B2BaO4 [C2/m], temp. 300 K by ML-r²SCAN => heat-capacity-weighted mean anharmonic linewidth relative to frequency (%) 5.44
Ba7Na2Ti2O20 [Fd-3m], at 300 K by ML-r²SCAN => heat-capacity-weighted mean anharmonic linewidth relative to frequency (%) 5.31
GaWH3 [C2/c], at 300 K by ML-r2SCAN+U => heat-capacity-weighted mean anharmonic linewidth relative to frequency (%) 2.73
SMnO2 [R-3m], temp. 300 K by ML-r2SCAN+U => heat-capacity-weighted mean anharmonic linewidth relative to frequency (%) 3.95